Crystal, Space group, Theory, Least unscreened plasma energy over polarisations [eV]
Ba₄CuZn, P4/mmm, ML-r2SCAN+rVV10, 2.25
Ca6Y9TiSi2N2, P4/mmm, ML-r2SCAN, 1.12
SrZrAg₄Sn₂, R-3m, ML-r2SCAN, 2.64
V₆MoPt, I4/mmm, ML-r2SCAN, 4.02
TiMg4Al3, I4/mmm, ML-r2SCAN, 3.14
Ca₃Ni₂Ge₃, Cmcm, ML-r2SCAN, 2.44
Y2CuSi, Amm2, ML-r2SCAN+rVV10, 1.88
Rh₈ZnGe₂, Immm, ML-r2SCAN, 2.62
NiMo₉, P4/mmm, ML-r2SCAN, 4.32
Ba₉Sr₂Ca₄, P-1, ML-r2SCAN, 1.18
Ca₂Pd₅Sb₂, P4/mmm, ML-r2SCAN, 4.23
MgCuGe, P4/nmm, ML-r2SCAN, 5.34
V₃Ni, Immm, ML-r2SCAN, 3.50
Ba3La3Co10Ge14, R3m, ML-r2SCAN, 1.01
Ba₂MgPd₄Ga₃, P-4m2, ML-r2SCAN, 3.43
La₂Pd₃AgCu₄, P-4m2, ML-r2SCAN, 3.22
TiMnZn₈Co, I-42m, ML-r2SCAN, 2.58
Sc₄Ge₂SbSe, P-6m2, ML-r2SCAN, 2.19
Y4RhGa3, P4/mmm, ML-r2SCAN, 2.92
La₂AgAs₃, Cm, ML-r2SCAN, 0.75
SiCu₃Bi, C2/c, ML-r2SCAN, 3.64
SnGa4, Fmmm, ML-r2SCAN, 8.74
Ta₄NbMg₂, P-3m1, ML-r2SCAN, 3.25
CaPtSb, P-6m2, ML-r2SCAN, 4.43
Ba₃Pa₃Ga₄Pt₁₃, Immm, ML-r2SCAN, 1.61
ScHf₂NiCu₂In₃, P-4m2, ML-r2SCAN, 2.00
Sr10GaSbRh4, P21/m, ML-r2SCAN, 1.26
Sc₃Au₂Zn₄, C2/m, ML-r2SCAN, 3.66
Fe₆AlB₂, Immm, ML-r2SCAN, 2.98
Zr₃Ge₄, I4/mmm, ML-r2SCAN, 2.85
Rh₂In₃, P-3m1, ML-r2SCAN, 5.00
ScMgZn₂Ga, P1, ML-r2SCAN, 4.24